{"formula": "NaCoPaO4", "sg": "Imma", "xc": "ML-HSE06 hybrid DFT", "estimated band gap [eV]": 4.08}
{"formula": "BaYAuSi3", "sg": "Fmmm", "xc": "ML-r2SCAN meta-GGA", "phonon-limited resistivity at 300 K [μΩ cm]": 59}
{"formula": "AlB2N3", "sg": "Cmc2_1", "case": "B_i", "xc": "ML-r2SCAN with HSE06 band edges", "remark": "further charges may be stable", "transition level above valence band (+1/0) [eV]": 3.55}
{"formula": "SrZrO3/PbZr0.75Ti0.25O3 heterostructure on SrTiO3(001)", "xc": "an ML model of a dielectric-dependent hybrid + spin-orbit coupling", "remark": "this method failed a lab check", "hole barrier from the first layer into the second [eV]": -1.36}
{"formula": "InGaSb (In fraction 0.5)/InAlSb (In fraction 0.625) heterostructure on GaSb(001)", "xc": "ML-HSE06 + spin-orbit coupling", "remark": "this method failed a lab check", "electron barrier from the first layer into the second [eV]": 0.38}
{"formula": "SrBAsO5", "sg": "P31", "xc": "ML-r2SCAN meta-GGA", "energy of formation [eV/atom]": -2.37}
{"formula": "amorphous Zr80B13Co7", "xc": "ML-r2SCAN meta-GGA", "remark": "a learned potential made the glass", "density [g/cm³]": 6.51}
{"formula": "SrCr10O15", "sg": "Cmce", "case": "(021) surface, from the bulk band edges", "xc": "ML-HSE06 hybrid DFT", "ionization energy [eV]": 4.59}
{"formula": "Cu4Sb7PRh28C8", "sg": "P4/mmm", "xc": "ML-r2SCAN meta-GGA", "energy of formation [eV/atom]": -0.15}
{"formula": "a-Ga0.77La0.16Al0.07OxNy (N/(N+O) = 0.28)", "xc": "ML-r2SCAN meta-GGA", "remark": "a learned potential made the glass", "formation energy [eV/atom]": -2.07}
{"formula": "Ba2SnO4 (dibarium stannate)", "sg": "P4_2/ncm", "case": "Ga_i", "xc": "an ML model of the study of a defect (r2SCAN, against HSE06's band edges)", "remark": "further charges may be stable", "defect's formation energy in mid-gap, under the growth that favours it [eV]": 2.48}
{"formula": "Cu2InAlTe4", "sg": "I-4", "case": "Mn on Cu's site", "xc": "an ML model of the study of a defect (r2SCAN+rVV10, against HSE06's band edges)", "remark": "further charges may be stable", "defect's formation energy in mid-gap, under the growth that favours it [eV]": 0.50}
{"formula": "Ac2SbCl3", "sg": "C2/m", "xc": "ML-HSE06 hybrid DFT", "estimated band gap [eV]": 1.58}
{"formula": "Zn2GeP4", "sg": "Pnma", "case": "single Zn ↔ Ge site swap, charge: 0", "xc": "ML-r2SCAN meta-GGA", "energy to exchange two nearby atoms [eV]": 1.16}
{"formula": "Tl2AgAl3Si3O12", "sg": "Cc", "case": "(010) face, from the bulk band edges", "xc": "ML-HSE06 hybrid DFT", "ionization energy [eV]": 7.40}
{"formula": "monolayer BiOCl on Hf(0001)", "xc": "ML-r2SCAN+rVV10", "unrelaxed work of separation [J/m²]": 3.92}